Machine-learned estimates follow: all values approximate what the named method would give, and none is a calculation or measurement. Some random noise has been added.

Within the ML-estimated DFT-HSE06 approximation, the pair binding energy for neutral pair from neutral constituents (energy released on pairing) for Na on Si's site next to interstitial Na in beta-Si3N4 (P63/m) takes the value 5.18 eV.
Property: pair binding energy for neutral pair from neutral constituents (positive if bound); system: the Na(i)-Re(Si) associate in sinoite (disilicon dinitride oxide); ML-estimated DFT-HSE06 value: 5.0 eV.
The ML-estimated DFT-HSE06 functional places the binding energy of the complex for neutral pair from neutral constituents (positive if bound) for F on O's site next to interstitial Mn in Si2N2O (Cmc21) at 1.4 eV.
The ML-estimated DFT-HSE06 result for the binding energy (positive if they attract) (between neutral defects) of a defect pair of a hafnium vacancy and tungsten replacing hafnium (V<sub>Hf</sub>–W<sub>Hf</sub>) in hafnon (HfSiO<sub>4</sub>) is 4.02 eV.
ML-estimated DFT-HSE06 puts the binding energy of the complex (positive if bound) for neutral defects for interstitial Zr next to interstitial Zr in ceria (CeO2) (Fm-3m) at 0.5 eV.
Result for a defect pair of a Bi substitutional on O and a Ti interstitial defect (Bi_O–Ti_i) in cubic Sc2O3, ML-estimated DFT-HSE06 level, binding energy (positive if they attract) (between neutral defects): about 3.31 eV.
Entry for a carbon interstitial paired with a scandium interstitial in 3C-GaP: ML-estimated DFT-HSE06 binding energy Eb (positive = bound) for neutral pair from neutral constituents = about 2.3 eV.
Note that the ML-estimated DFT-HSE06 binding energy of the complex (neutral defects, energy cost of separating the pair) for Cl(i)-Mo(i) in cuprous oxide (Pn-3m, No. 224) is 2.0 eV.
With exchange and correlation described by ML-estimated DFT-HSE06, the association energy (neutral pair from neutral constituents, positive = bound) for the hydrogen–niobium complex (H_O–Nb_i) in theta-alumina is about 2.6 eV.
Applied to a Si_O-O_i pair in hexagonal La2O3 (P-3m1), ML-estimated DFT-HSE06 gives the binding energy E_b (> 0 is attractive) for neutral defects as 3.0 eV.
ML-estimated DFT-HSE06 predicts the binding energy E<sub>b</sub> (neutral defects, isolated defects minus complex) for a hydrogen atom occupying a nitrogen lattice site adjacent to an aluminum self-interstitial in aluminium nitride to be 1.3 eV.
In this work, the binding energy of the complex (> 0 is attractive) for neutral pair from neutral constituents for In on Al's site next to Sn on Al's site in wurtzite AlN (P63mc) at the ML-estimated DFT-HSE06 level is 0.68 eV.
In the ML-estimated DFT-HSE06 description of Bi on O's site next to interstitial Cr in ceria (CeO2) (Fm-3m), the binding energy (positive means attraction) for neutral pair from neutral constituents is 1.9 eV.
Next is an adsorbed cobalt atom in the first coordination shell of an extra aluminum atom on the monolayer in 1L-WS2, where ML-estimated DFT-HSE06 puts the neutral-state binding energy at 1.3 eV.
